Surrogate-model predictions

crystal	functional	remark	result
La$_{2}$O$_{3}$ (01$\bar{1}$1) (P$\bar{3}$m1) with a Bi (0001) (R$\bar{3}$m) overlayer	ML-r²SCAN+rVV10	this method failed a lab check: work of separation	interface separation energy 0.4 J/m2
Ba$_{2}$SnO$_{4}$ (001) (I4/mmm) with an As$_{2}$Te$_{3}$ (100) (C2/m) overlayer	ML-r²SCAN+rVV10	-	interface separation energy 0.3 J/m2
Sn (101) (I4$_{1}$/amd) with a HoRh (110) (Pm$\bar{3}$m) overlayer	ML-r²SCAN+rVV10	-	interface separation energy 2.3 J/m2
P6/mmm AlB2(10-11) on Cmcm NbB(111)	ML-r²SCAN+rVV10	-	interface separation energy 3.8 J/m2
Immm Nb3B4(001) on R-3m Y2C(10-14)	ML-r²SCAN+rVV10	-	interface separation energy 2.8 J/m2
Ni$_{3}$Se$_{2}$ (01$\bar{1}$2) (R32) with a Sb$_{2}$Te (0001) (P$\bar{3}$m1) overlayer	ML-r²SCAN+rVV10	-	interface separation energy 0.3 J/m2
Ir$_{2}$P (110) (Fm$\bar{3}$m) with a PrH$_{2}$ (110) (Fm$\bar{3}$m) overlayer	ML-r²SCAN+rVV10	-	interface separation energy 3.3 J/m2
Au (100) (Fm$\bar{3}$m) with a TiRu (100) (Pm$\bar{3}$m) overlayer	ML-r²SCAN+rVV10	-	interface separation energy 4.1 J/m2
I4mm BaSrTi2O6(110) [perovskite (100)] on Pa-3 FeS2(100)	ML-r²SCAN+rVV10	-	interface separation energy 0.8 J/m2
Li(110) on Si3N4(10−10) (β-silicon nitride structure)	ML-r²SCAN+rVV10	this method failed its lab check	work of interfacial separation per unit area 1.8 J/m2
Mn$_{3}$Ga (001) (I4/mmm) with an YSi (111) (Cmcm) overlayer	ML-r²SCAN+rVV10	-	interface separation energy 2.4 J/m2
Cr$_{2}$O$_{3}$ (01$\bar{1}$2) (R$\bar{3}$c) with a W$_{5}$Si$_{3}$ (101) (I4/mcm) overlayer	ML-r²SCAN+rVV10	this method failed a lab check: work of separation	interface separation energy 2.5 J/m2
AgBr (110) (Fm$\bar{3}$m) with a Nb$_{3}$Al$_{2}$C (110) (P4$_{1}$32) overlayer	ML-r²SCAN+rVV10	this method failed a lab check: work of separation	interface separation energy 1.8 J/m2
In (101) (I4/mmm) with a LaNi$_{2}$ (111) (Fd$\bar{3}$m) overlayer	ML-r²SCAN+rVV10	-	interface separation energy 2.3 J/m2
PtSn$_{2}$ (110) (Fm$\bar{3}$m) with a Rh$_{2}$P (110) (Fm$\bar{3}$m) overlayer	ML-r²SCAN+rVV10	-	interface separation energy 2.3 J/m2
LiAlSi (100) (F$\bar{4}$3m) with an ErMg (100) (Pm$\bar{3}$m) overlayer	ML-r²SCAN+rVV10	this method failed a lab check: work of separation	interface separation energy 2.6 J/m2
CaSO$_{4}$ (100) (Cmcm) with a CoPt (101) (P4/mmm) overlayer	ML-r²SCAN+rVV10	this method failed a lab check: work of separation	interface separation energy 0.4 J/m2
Ti$_{8}$C$_{5}$ (0001) (R$\bar{3}$m) with a MgB$_{2}$ (10$\bar{1}$0) (P6/mmm) overlayer	ML-r²SCAN+rVV10	-	interface separation energy 5.5 J/m2
ZnGa$_{2}$Te$_{4}$ (100) (I$\bar{4}$) with a Ti$_{8}$C$_{5}$ (01$\bar{1}$2) (R$\bar{3}$m) overlayer	ML-r²SCAN+rVV10	this method failed a lab check: work of separation	interface separation energy 1.6 J/m2
Tc (10$\bar{1}$1) (P6$_{3}$/mmc) with a ScNi$_{2}$ (100) (Fd$\bar{3}$m) overlayer	ML-r²SCAN+rVV10	-	interface separation energy 4.5 J/m2
SrTiO$_{3}$ (100) (Pm$\bar{3}$m) with a LaTe (100) (Fm$\bar{3}$m) overlayer	ML-r²SCAN+rVV10	this method failed a lab check: work of separation	interface separation energy 1.2 J/m2
MgO (001) (rock salt type) covered by Pb (111)	ML-r²SCAN+rVV10	this method failed a lab check: a work of adhesion's change between two substrates	work of interfacial separation per unit area 0.4 J/m2
SrMoO$_{4}$ (112) (I4$_{1}$/a) with a Nb$_{5}$Te$_{4}$ (100) (I4/m) overlayer	ML-r²SCAN+rVV10	this method failed a lab check: work of separation	interface separation energy 0.4 J/m2
P63/mcm Hf5Al3N(10-10) on Fm-3m AcH2(110)	ML-r²SCAN+rVV10	-	interface separation energy 1.3 J/m2